Estimated by a model fitted to DFT

When the La4Ti3O12(10-14)/magnesium germanium nitride (010) interface is calculated with ML-r2SCAN+rVV10, the work per unit area to separate the interface into two free surfaces is 1.71 J m-2.
When the dinickel boride (110)/barium tungstate (101) interface is calculated with ML-r2SCAN+rVV10 (remark: this method failed a lab check: work of separation), the work per unit area to separate the interface into two free surfaces is 0.88 J m-2.
We ran ML-r2SCAN+rVV10 on the copper zinc silicon sulfide (010)/AgYTe2(100) interface and found that its work per unit area to separate the interface into two free surfaces is 0.26 J m-2.
We ran ML-r2SCAN+rVV10 on the titanium disilicide (010) (Fddd)/B13C2(0001) interface and found that its work per unit area to separate the interface into two free surfaces is 3.47 J m-2.
We ran ML-r2SCAN+rVV10 on the NaInSe2(01-12)/cubic cadmium sulfide (110) interface and found that its work per unit area to separate the interface into two free surfaces is 0.37 J m-2.
When P63/m Nb3Te4(10-10) on F-43m ZnS(100) is calculated with ML-r2SCAN+rVV10 (remark: this method failed a lab check: work of separation), the work per unit area to separate the interface into two free surfaces is 0.91 J m-2.
We ran ML-r2SCAN+rVV10 on R-3m PtTe(0001) on P63/m Nb3Se4(10-10) and found that its work per unit area to separate the interface into two free surfaces is 1 J m-2.
When Pbam Ru5Si3(100) on Cmc21 Si2N2O(100) is calculated with ML-r2SCAN+rVV10 (remark: this method failed a lab check: work of separation), the work per unit area to separate the interface into two free surfaces is 2.68 J m-2.
We ran ML-r2SCAN+rVV10 on the Ti3Se4(10-10)/Mn5Ge3(10-10) interface and found that its work per unit area to separate the interface into two free surfaces is 1.42 J m-2.
When the rubidium hydride (100)/Rb2CaH4(001) interface is calculated with ML-r2SCAN+rVV10, the work per unit area to separate the interface into two free surfaces is 0.17 J m-2.
When the Nb3Te(111)/gadolinium tantalate (001) interface is calculated with ML-r2SCAN+rVV10 (remark: this method failed a lab check: work of separation), the work per unit area to separate the interface into two free surfaces is 1.88 J m-2.
When the AlTi4N3(0001)/iridium oxide (110) interface is calculated with ML-r2SCAN+rVV10, the work per unit area to separate the interface into two free surfaces is 5.67 J m-2.
We ran ML-r2SCAN+rVV10 on the lutetium tantalate (010)/silicon(100) interface and found that its work per unit area to separate the interface into two free surfaces is 0.89 J m-2.
We ran ML-r2SCAN+rVV10 on the tantalum disulfide (0001)/copper disulfide (100) interface and found that its work per unit area to separate the interface into two free surfaces is 0.35 J m-2.
We ran ML-r2SCAN+rVV10 on the YbPd(110)/SrMg2Bi2(0001) interface (remark: this method failed a lab check: work of separation) and found that its work per unit area to separate the interface into two free surfaces is 1.36 J m-2.
When the titanium monosilicide (001) (FeB type)–palladium(111) interface is calculated with ML-r2SCAN+rVV10 (remark: this method has passed no lab check, and failed one on pairs that react), the reversible work per unit area to separate the interface into two free surfaces is 4.19 J m-2.
When the cobalt monogermanide (100)/lanthanum nitride (100) interface is calculated with ML-r2SCAN+rVV10 (remark: this method failed a lab check: work of separation), the work per unit area to separate the interface into two free surfaces is 2.38 J m-2.
We ran ML-r2SCAN+rVV10 on the titanium monosilicide (210)/monoclinic HZO(001) [ferroelectric hafnia (100)] interface (remark: this method failed a lab check: work of separation) and found that its work per unit area to separate the interface into two free surfaces is 1.9 J m-2.
We ran ML-r2SCAN+rVV10 on the potassium(100)/sodium(110) interface and found that its work per unit area to separate the interface into two free surfaces is 0.28 J m-2.
When the fcc cobalt(100)/zinc pyrovanadate (111) interface is calculated with ML-r2SCAN+rVV10 (remark: this method failed a lab check: work of separation), the work per unit area to separate the interface into two free surfaces is 1.58 J m-2.
We ran ML-r2SCAN+rVV10 on the zirconium tritelluride (10-1)/magnesium silicide (110) interface (remark: this method failed a lab check: work of separation) and found that its work per unit area to separate the interface into two free surfaces is 1.1 J m-2.
When Pm-3m VRh3(110) on Fm-3m ZrB12(100) is calculated with ML-r2SCAN+rVV10, the work per unit area to separate the interface into two free surfaces is 4.33 J m-2.
We ran ML-r2SCAN+rVV10 on Fm-3m Mg2Sn(111) on P-3m1 La2O2Se(0001) and found that its work per unit area to separate the interface into two free surfaces is 0.88 J m-2.
We ran ML-r2SCAN+rVV10 on R-3m B13C2(0001) on I41/amd Sn(100) and found that its work per unit area to separate the interface into two free surfaces is 1.84 J m-2.
We ran ML-r2SCAN+rVV10 on the titanium ditelluride (0001)/iron palladium (001) interface and found that its work per unit area to separate the interface into two free surfaces is 1.89 J m-2.
We ran ML-r2SCAN+rVV10 on the Ca3SiO(110)/cadmium chloride (0001) interface and found that its work per unit area to separate the interface into two free surfaces is 0.6 J m-2.
We ran ML-r2SCAN+rVV10 on the Hf2Te(001)/BaPd(111) interface and found that its work per unit area to separate the interface into two free surfaces is 1.13 J m-2.
We ran ML-r2SCAN+rVV10 on the molybdenum mononitride (10-10)/ZrPtGe(100) interface and found that its work per unit area to separate the interface into two free surfaces is 3.94 J m-2.
We ran ML-r2SCAN+rVV10 on the trinickel silicide (110)/PtSn(10-10) interface and found that its work per unit area to separate the interface into two free surfaces is 2.89 J m-2.
When the scandium monosilicide (010)/ZrW2(110) interface is calculated with ML-r2SCAN+rVV10, the work per unit area to separate the interface into two free surfaces is 3.53 J m-2.
We ran ML-r2SCAN+rVV10 on the SrGa4(112)/dysprosium chloride (001) interface (remark: this method failed a lab check: work of separation) and found that its work per unit area to separate the interface into two free surfaces is 0.47 J m-2.
We ran ML-r2SCAN+rVV10 on the Hf5Ge3(0001)/cadmium chloride (0001) interface (remark: this method failed a lab check: work of separation) and found that its work per unit area to separate the interface into two free surfaces is 0.93 J m-2.